These calculated values have been blurred a little, so none is exact.

Modelling Al on Si's site next to La on Zr's site in ZrSiO4 (I41/amd) (remark: Al_Si–La_Zr(+2) can rearrange into a lower defect; the host may rearrange around Al_Si–La_Zr(+2)) with approximate HSE06, one finds that the E_bind for Al_Si^• + La_Zr^• -> (Al_Si–La_Zr)^•• (isolated defects minus complex) is 0.27 eV.
The short answer is that the approximate r2SCAN (Ansatz, on a learned potential's structure, coarse mesh) per-defect segregation energy for the (10-13) ruthenium grain boundary containing a substitutional sulfur impurity at its spacious site is -0.70 eV.
Property: E_bind for neutral defects (isolated defects minus complex); system: the (O_i + In_Si) complex in Si (elemental silicon); approximate HSE06 value: -0.17 eV.
For Si on Al's site next to interstitial H in zinc-blende AlAs (F-43m), the (0/2+) level's depth below the conduction band minimum at the approximate HSE06 level of theory is 1.36 eV.
Property: ideal work of separation; system: the Pt(110) (Fm-3m)/Co2MnSi(110) (Fm-3m) interface; approximate r2SCAN+rVV10 value: about 4.34 J m⁻².
Estimated segregation energy at the most favorable site for Mo alloyed with Ta (T = 650 K) (approximate r2SCAN): about 0.05 eV.
When β-AlIn0.25Ga0.75O3/β-Al1.5Ga0.5O3 on β-AlIn0.25Ga0.75O3(010) is treated with approximate dielectric-dependent hybrid + spin-orbit coupling, the CBO (β-Al1.5Ga0.5O3 relative to β-AlIn0.25Ga0.75O3) is about 0.89 eV.
What does approximate r2SCAN+rVV10 give for the ideal work of separation of the Al2TiO5(010) (Cmcm)/GaAs(110) (F-43m) interface? about 0.1 J m⁻².
For the VBO (In0.375Ga0.625As0.5P0.5 relative to In0.375Al0.625As0.8125P0.1875) of the In0.375Ga0.625As0.5P0.5/In0.375Al0.625As0.8125P0.1875 interface, (001) orientation, at the in-plane lattice constant of InP, approximate HSE06 + spin-orbit coupling yields about 0.09 eV.
For a (10-15) grain boundary in Ru with C in hole 2 and C for its roomy atom and S for its tight atom, the approximate r2SCAN per-defect segregation energy is -1.32 eV.
Next is the (N_O + F_O) complex in zircon-type hafnium(IV) silicate, where approximate r2SCAN puts the lowest energy found at a separation of 4.9 Å relative to the nearest-neighbor pair (charge state 0) at about 0.59 eV.
